Surrogate-model predictions

compound	theory	work of separation [J/m²]
SmSF(001) (P4/nmm) on CuCl(100) (F4̄3m)	ML-r2SCAN+rVV10	0.72
I4/mcm Ta2B(101) on Fm-3m Au(100)	ML-r2SCAN+rVV10	3.93